Q: What does an ML model of a dielectric-dependent hybrid + SOC give for β-Al0.75In0.5Ga0.75O3/β-Al0.25In0.5Ga1.25O3 on β-Ga2O3(010) (remark: this method failed a lab check)?
A: The band offset VBM(β-Al$_{0.75}$In$_{0.5}$Ga$_{0.75}$O$_3$) − VBM(β-Al$_{0.25}$In$_{0.5}$Ga$_{1.25}$O$_3$) is -0.09 eV.

Q: What does an ML model of a dielectric-dependent hybrid + SOC give for the PbHf$_{0.75}$Ge$_{0.25}$O$_3$/PbSn$_{0.5}$Ti$_{0.5}$O$_3$ heterojunction (substrate: SrTiO$_3$(001)) (remark: this method failed a lab check)?
A: The band offset VBM(PbHf$_{0.75}$Ge$_{0.25}$O$_3$) − VBM(PbSn$_{0.5}$Ti$_{0.5}$O$_3$) is 0.01 eV.

Task: estimate the ML model of a dielectric-dependent hybrid + SOC result for the NaSbO$_3$/La$_{0.5}$Y$_{0.5}$Ga$_{0.5}$Sc$_{0.5}$O$_3$ heterojunction (substrate: NaSbO$_3$(001)) (remark: this method failed a lab check).
Answer: band offset VBM(NaSbO$_3$) − VBM(La$_{0.5}$Y$_{0.5}$Ga$_{0.5}$Sc$_{0.5}$O$_3$) -0.92 eV

Task: estimate the ML model of a dielectric-dependent hybrid + SOC result for PbZrO3/Ba0.5Pb0.5SnO3 on Ba0.5Ca0.5TiO3(001) (remark: this method failed a lab check).
Answer: band offset VBM(PbZrO$_3$) − VBM(Ba$_{0.5}$Pb$_{0.5}$SnO$_3$) 0.84 eV

Q: What does an ML model of a dielectric-dependent hybrid + SOC give for the β-Al$_{1.5}$In$_{0.25}$Ga$_{0.25}$O$_3$/β-AlGaO$_3$ heterojunction (substrate: β-Al$_{0.25}$Ga$_{1.75}$O$_3$(010)) (remark: this method failed a lab check)?
A: The band offset VBM(β-Al$_{1.5}$In$_{0.25}$Ga$_{0.25}$O$_3$) − VBM(β-AlGaO$_3$) is -0.19 eV.

Q: What does an ML model of a dielectric-dependent hybrid + SOC give for Ba0.5Pb0.5SnO3/BaSnO3 on Sr0.5Pb0.5HfO3(001) (remark: this method failed a lab check)?
A: The band offset VBM(Ba$_{0.5}$Pb$_{0.5}$SnO$_3$) − VBM(BaSnO$_3$) is 0.48 eV.

Task: estimate the ML model of a dielectric-dependent hybrid + SOC result for the β-(Al$_{0.625}$Ga$_{0.375}$)$_2$O$_3$/β-Al$_{0.75}$In$_{0.25}$GaO$_3$ heterojunction (substrate: β-Al$_{0.25}$Ga$_{1.75}$O$_3$($\bar{2}$01)) (remark: this method failed a lab check).
Answer: band offset VBM(β-Al$_{1.25}$Ga$_{0.75}$O$_3$) − VBM(β-Al$_{0.75}$In$_{0.25}$GaO$_3$) -0.35 eV

Task: estimate the ML model of a dielectric-dependent hybrid + SOC result for the β-(Al$_{0.25}$Ga$_{0.75}$)$_2$O$_3$/β-Al$_{1.25}$In$_{0.25}$Ga$_{0.5}$O$_3$ heterojunction (substrate: β-Al$_{0.75}$In$_{0.25}$GaO$_3$(010)) (remark: this method failed a lab check).
Answer: band offset VBM(β-Al$_{0.5}$Ga$_{1.5}$O$_3$) − VBM(β-Al$_{1.25}$In$_{0.25}$Ga$_{0.5}$O$_3$) 0.22 eV

Q: What does an ML model of a dielectric-dependent hybrid + SOC give for the β-Al$_{0.75}$In$_{0.25}$GaO$_3$/β-(Al$_{0.625}$Ga$_{0.375}$)$_2$O$_3$ heterojunction (substrate: β-Al$_{0.25}$In$_{0.25}$Ga$_{1.5}$O$_3$(001)) (remark: this method failed a lab check)?
A: The band offset VBM(β-Al$_{0.75}$In$_{0.25}$GaO$_3$) − VBM(β-Al$_{1.25}$Ga$_{0.75}$O$_3$) is 0.16 eV.

Task: estimate the ML model of a dielectric-dependent hybrid + SOC result for BiAl₀.₇₅Sc₀.₂₅O₃/NaNbO₃ grown on NdGaO₃(001) (remark: this method failed a lab check).
Answer: band offset VBM(BiAl$_{0.75}$Sc$_{0.25}$O$_3$) − VBM(NaNbO$_3$) 0.86 eV

Task: estimate the ML model of a dielectric-dependent hybrid + SOC result for the SrZr$_{0.5}$Ti$_{0.5}$O$_3$/KNbO$_3$ heterojunction (substrate: PbSnO$_3$(001)) (remark: this method failed a lab check).
Answer: band offset VBM(SrZr$_{0.5}$Ti$_{0.5}$O$_3$) − VBM(KNbO$_3$) -0.42 eV

Q: What does an ML model of a dielectric-dependent hybrid + SOC give for the NaTa$_{0.25}$Nb$_{0.75}$O$_3$/SrHf$_{0.75}$Sn$_{0.25}$O$_3$ heterojunction (substrate: Sr$_{0.5}$Ca$_{0.5}$HfO$_3$(001)) (remark: this method failed a lab check)?
A: The band offset VBM(NaTa$_{0.25}$Nb$_{0.75}$O$_3$) − VBM(SrHf$_{0.75}$Sn$_{0.25}$O$_3$) is 0.75 eV.

Q: What does an ML model of a dielectric-dependent hybrid + SOC give for the PbZrO$_3$/PbHf$_{0.5}$Ti$_{0.5}$O$_3$ heterojunction (substrate: LaScO$_3$(001)) (remark: this method failed a lab check)?
A: The band offset VBM(PbZrO$_3$) − VBM(PbHf$_{0.5}$Ti$_{0.5}$O$_3$) is -0.02 eV.

Task: estimate the ML model of a dielectric-dependent hybrid + SOC result for the Sr$_{0.5}$Pb$_{0.5}$SnO$_3$/Sr$_{0.5}$Pb$_{0.5}$Hf$_{0.75}$Ti$_{0.25}$O$_3$ heterojunction (substrate: Ba$_{0.5}$Pb$_{0.5}$Zr$_{0.5}$Ti$_{0.5}$O$_3$(001)) (remark: this method failed a lab check).
Answer: band offset VBM(Sr$_{0.5}$Pb$_{0.5}$SnO$_3$) − VBM(Sr$_{0.5}$Pb$_{0.5}$Hf$_{0.75}$Ti$_{0.25}$O$_3$) -0.40 eV

Task: estimate the ML model of a dielectric-dependent hybrid + SOC result for β-Al0.75Ga1.25O3/β-In0.5Ga1.5O3 on β-Al0.25Ga1.75O3(010) (remark: this method failed a lab check).
Answer: band offset VBM(β-Al$_{0.75}$Ga$_{1.25}$O$_3$) − VBM(β-In$_{0.5}$Ga$_{1.5}$O$_3$) -0.05 eV

Q: What does an ML model of a dielectric-dependent hybrid + SOC give for the β-(Al$_{0.75}$Ga$_{0.25}$)$_2$O$_3$/β-(Al$_{0.375}$Ga$_{0.625}$)$_2$O$_3$ heterojunction (substrate: β-In$_{0.5}$Ga$_{1.5}$O$_3$(010)) (remark: this method failed a lab check)?
A: The band offset VBM(β-Al$_{1.5}$Ga$_{0.5}$O$_3$) − VBM(β-Al$_{0.75}$Ga$_{1.25}$O$_3$) is -0.16 eV.

Q: What does an ML model of a dielectric-dependent hybrid + SOC give for the PbHf$_{0.75}$Sn$_{0.25}$O$_3$/LaScO$_3$ heterojunction (substrate: PrScO$_3$(001)) (remark: this method failed a lab check)?
A: The band offset VBM(PbHf$_{0.75}$Sn$_{0.25}$O$_3$) − VBM(LaScO$_3$) is 0.70 eV.

Task: estimate the ML model of a dielectric-dependent hybrid + SOC result for the Ba$_{0.5}$Pb$_{0.5}$SnO$_3$/Ba$_{0.5}$Pb$_{0.5}$HfO$_3$ heterojunction (substrate: KTaO$_3$(001)) (remark: this method failed a lab check).
Answer: band offset VBM(Ba$_{0.5}$Pb$_{0.5}$SnO$_3$) − VBM(Ba$_{0.5}$Pb$_{0.5}$HfO$_3$) -0.41 eV

Q: What does an ML model of a dielectric-dependent hybrid + SOC give for the K$_{0.5}$Ag$_{0.5}$NbO$_3$/Ba$_{0.5}$Pb$_{0.5}$HfO$_3$ heterojunction (substrate: BaSn$_{0.5}$Ge$_{0.5}$O$_3$(001)) (remark: this method failed a lab check)?
A: The band offset VBM(K$_{0.5}$Ag$_{0.5}$NbO$_3$) − VBM(Ba$_{0.5}$Pb$_{0.5}$HfO$_3$) is -0.21 eV.

Task: estimate the ML model of a dielectric-dependent hybrid + SOC result for the Ca$_{0.5}$Pb$_{0.5}$SnO$_3$/LaYO$_3$ heterojunction (substrate: AgNbO$_3$(001)) (remark: this method failed a lab check).
Answer: band offset VBM(Ca$_{0.5}$Pb$_{0.5}$SnO$_3$) − VBM(LaYO$_3$) 0.67 eV

Q: What does an ML model of a dielectric-dependent hybrid + SOC give for the SrZrO$_3$/Y$_{0.5}$Bi$_{0.5}$Al$_{0.25}$Lu$_{0.75}$O$_3$ heterojunction (substrate: NdScO$_3$(001)) (remark: this method failed a lab check)?
A: The band offset VBM(SrZrO$_3$) − VBM(Y$_{0.5}$Bi$_{0.5}$Al$_{0.25}$Lu$_{0.75}$O$_3$) is -1.61 eV.

Task: estimate the ML model of a dielectric-dependent hybrid + SOC result for the β-(Al$_{0.75}$Ga$_{0.25}$)$_2$O$_3$/β-Ga$_2$O$_3$ heterojunction (substrate: β-Ga$_2$O$_3$(010)) (remark: this method failed a lab check).
Answer: band offset VBM(β-Al$_{1.5}$Ga$_{0.5}$O$_3$) − VBM(β-Ga$_2$O$_3$) -0.12 eV

Task: estimate the ML model of a dielectric-dependent hybrid + SOC result for the SrZrO$_3$/PbTiO$_3$ heterojunction (substrate: LaScO$_3$(001)) (remark: this method failed a lab check).
Answer: band offset VBM(SrZrO$_3$) − VBM(PbTiO$_3$) -1.61 eV

Task: estimate the ML model of a dielectric-dependent hybrid + SOC result for the β-Al$_{1.25}$In$_{0.25}$Ga$_{0.5}$O$_3$/β-(Al$_{0.375}$Ga$_{0.625}$)$_2$O$_3$ heterojunction (substrate: β-AlIn$_{0.5}$Ga$_{0.5}$O$_3$(010)) (remark: this method failed a lab check).
Answer: band offset VBM(β-Al$_{1.25}$In$_{0.25}$Ga$_{0.5}$O$_3$) − VBM(β-Al$_{0.75}$Ga$_{1.25}$O$_3$) -0.18 eV

Q: What does an ML model of a dielectric-dependent hybrid + SOC give for the β-Al$_{0.75}$In$_{0.25}$GaO$_3$/β-(Al$_{0.25}$Ga$_{0.75}$)$_2$O$_3$ heterojunction (substrate: β-Al$_{0.25}$Ga$_{1.75}$O$_3$($\bar{2}$01)) (remark: this method failed a lab check)?
A: The band offset VBM(β-Al$_{0.75}$In$_{0.25}$GaO$_3$) − VBM(β-Al$_{0.5}$Ga$_{1.5}$O$_3$) is 0.10 eV.

Task: estimate the ML model of a dielectric-dependent hybrid + SOC result for the β-(Al$_{0.625}$Ga$_{0.375}$)$_2$O$_3$/β-Al$_{0.5}$In$_{0.25}$Ga$_{1.25}$O$_3$ heterojunction (substrate: β-Al$_{1.25}$In$_{0.5}$Ga$_{0.25}$O$_3$(001)) (remark: this method failed a lab check).
Answer: band offset VBM(β-Al$_{1.25}$Ga$_{0.75}$O$_3$) − VBM(β-Al$_{0.5}$In$_{0.25}$Ga$_{1.25}$O$_3$) -0.24 eV

Q: What does an ML model of a dielectric-dependent hybrid + SOC give for KTa0.75Nb0.25O3/YInO3 on Ca0.5Pb0.5Sn0.5Ti0.5O3(001) (remark: this method failed a lab check)?
A: The band offset VBM(KTa$_{0.75}$Nb$_{0.25}$O$_3$) − VBM(YInO$_3$) is -0.24 eV.

Task: estimate the ML model of a dielectric-dependent hybrid + SOC result for KNbO₃/BiAl₀.₅Sc₀.₅O₃ grown on KTa₀.₂₅Nb₀.₇₅O₃(001) (remark: this method failed a lab check).
Answer: band offset VBM(KNbO$_3$) − VBM(BiAl$_{0.5}$Sc$_{0.5}$O$_3$) -0.51 eV

Task: estimate the ML model of a dielectric-dependent hybrid + SOC result for β-Al0.75Ga1.25O3/β-Al1.25Ga0.75O3 on β-Al0.5In0.25Ga1.25O3(010) (remark: this method failed a lab check).
Answer: band offset VBM(β-Al$_{0.75}$Ga$_{1.25}$O$_3$) − VBM(β-Al$_{1.25}$Ga$_{0.75}$O$_3$) 0.09 eV

Task: estimate the ML model of a dielectric-dependent hybrid + SOC result for the SrZrO$_3$/SrZr$_{0.25}$Sn$_{0.75}$O$_3$ heterojunction (substrate: CaSnO$_3$(001)) (remark: this method failed a lab check).
Answer: band offset VBM(SrZrO$_3$) − VBM(SrZr$_{0.25}$Sn$_{0.75}$O$_3$) 0.24 eV

Q: What does an ML model of a dielectric-dependent hybrid + SOC give for the β-AlIn$_{0.25}$Ga$_{0.75}$O$_3$/β-Sc$_2$O$_3$ heterojunction (substrate: β-AlIn$_{0.25}$Ga$_{0.75}$O$_3$(001)) (remark: this method failed a lab check)?
A: The band offset VBM(β-AlIn$_{0.25}$Ga$_{0.75}$O$_3$) − VBM(β-Sc$_2$O$_3$) is -0.16 eV.

Task: estimate the ML model of a dielectric-dependent hybrid + SOC result for β-AlIn0.5Ga0.5O3/β-Al1.25In0.25Ga0.5O3 on β-Al0.5Ga1.5O3(010) (remark: this method failed a lab check).
Answer: band offset VBM(β-AlIn$_{0.5}$Ga$_{0.5}$O$_3$) − VBM(β-Al$_{1.25}$In$_{0.25}$Ga$_{0.5}$O$_3$) 0.13 eV